Surrogate-model predictions (not calculations):

Compound, Symmetry, Theory, Absorptance averaged over the solar spectrum in the opaque limit [%]
Pd6GaIn2Mn3, P6_3/mmc, ML-DFT-r2SCAN, 37.2
La8PTe3S4, R-3m, ML-DFT-r2SCAN, 52.2
Mo3NbSi2Cu2, P3m1, ML-DFT-r2SCAN, 42.5
Zr2InSe4, P2/m, ML-r²SCAN+rVV10, 65.5
Ti4GeCdN2, P-6m2, ML-DFT-r2SCAN, 42.5
Al2ZnSc3, P4/mmm, ML-DFT-r2SCAN, 44.2
CaLaCd2Sb2Rh8, C2/m, ML-DFT-r2SCAN, 39.1
Ni4Zn3Al3Zr4, P3m1, ML-DFT-r2SCAN, 45.2
Ba2ZnAl, Pnnm, ML-r²SCAN+rVV10, 45.8
GaIr9V2, P-31m, ML-DFT-r2SCAN, 33.1
CuMg3CaGe2, P4/nmm, ML-DFT-r2SCAN, 51.0
Zn3Ag, Pm-3n, ML-DFT-r2SCAN, 26.1
In3IrY3Si2, P-62m, ML-DFT-r2SCAN, 51.3
Ag3NaF6, Cmmm, ML-r²SCAN+rVV10, 80.1
ordered In0.75Ga0.25Sb, P-43m, ML-r²SCAN+rVV10, 56.7
La2CeGa3Ru3, P-1, ML-DFT-r2SCAN, 44.3
Sn3Ru4Zr, I4/mmm, ML-DFT-r2SCAN, 50.8
CuIrY2, P2_1/m, ML-DFT-r2SCAN, 43.1
AgSr2Sb, Amm2, ML-r²SCAN+rVV10, 60.8
AlSi2Sn2AsPt15, P4/mmm, ML-DFT-r2SCAN, 42.2
Sc2Rh3As, P-3m1, ML-DFT-r2SCAN, 49.2
InZnAgZr, F-43m, ML-DFT-r2SCAN, 48.3
Ti4C2AsS, P-6m2, ML-DFT-r2SCAN, 47.6
Zn5Pd4Zr, P4/mmm, ML-DFT-r2SCAN, 32.3
ordered Al0.5Ga1.5Zn, Pmm2, ML-DFT-r2SCAN, 13.0
Ba3As3Al8, Immm, ML-DFT-r2SCAN, 47.3
Au2NiMg8, Immm, ML-DFT-r2SCAN, 27.4
Sn4Ni15In5P, I4/mmm, ML-DFT-r2SCAN, 38.8
ordered BaMgCdAl4.5Ga4.5, Cmcm, ML-DFT-r2SCAN, 22.8
BiS5, Cmmm, ML-r²SCAN+rVV10, 61.2
NpPd2Cs2Te4, C2/m, ML-r²SCAN+rVV10, 68.0
AuAg8Te6, R-3, ML-DFT-r2SCAN, 59.1